Surrogate-model predictions

Compound & Theory & Remark & Work of separation [J/m²] \\
\hline
NdMg$_{2}$(100) deposited on MgCl$_{2}$(0001) & estimated r²SCAN+rVV10 & this method failed a lab check: work of separation & 0.27 \\
Cu(110) deposited on NbO(100) & estimated r²SCAN+rVV10 & - & 3.09 \\
RuO$_{2}$(100) deposited on Nb$_{3}$Au(100) & estimated r²SCAN+rVV10 & - & 5.23 \\
RbDyS$_{2}$(11$\bar{2}$0) deposited on NaYS$_{2}$(0001) & estimated r²SCAN+rVV10 & - & 0.68 \\
CuAl$_{2}$(211) deposited on InGaAs$_{2}$(100) [zincblende (110)] & estimated r²SCAN+rVV10 & this method failed a lab check: work of separation & 1.22 \\
Ni$_{3}$Si(100) deposited on Ge(111) & estimated r²SCAN+rVV10 & this method failed a lab check: work of separation & 3.21 \\
CuPd(110) bonded to AlN(10$\bar{1}$0) & estimated r²SCAN+rVV10 & this method failed its lab check & 2.47 \\
BaZnF$_{4}$(110) deposited on hexagonal Si$_{3}$N$_{4}$(10$\bar{1}$0) & estimated r²SCAN+rVV10 & - & 1.71 \\
Co$_{2}$Al$_{9}$(001) deposited on Mo(100) & estimated r²SCAN+rVV10 & - & 4.89 \\
In(110) deposited on TaAs$_{2}$(20$\bar{1}$) & estimated r²SCAN+rVV10 & - & 1.52 \\
ScSb(100) deposited on Sn(100) & estimated r²SCAN+rVV10 & - & 0.79 \\
Li(110) deposited on cubic BN(110) & estimated r²SCAN+rVV10 & this method failed a lab check: work of separation & 1.39 \\